Predictions of a model fitted to DFT for possibly hypothetical materials

K6SrO4 [P63mc]; ML-DFT-HSE06; predicted band-gap energy 3.10 eV
As(01$\bar{1}$2)/monolayer Bi$_{2}$Se$_{3}$ junction; ML-r2SCAN+rVV10; energy per unit area to separate the interface into unrelaxed slabs 0.33 J/m^2
La18Sc2AlCu3 [Cmmm]; ML-DFT-r2SCAN; shear modulus 15.9 GPa
Sr2TiRuO6 [P21/c]; ML-DFT-r2SCAN; plasma frequency ω$_{p}$ 2.11 eV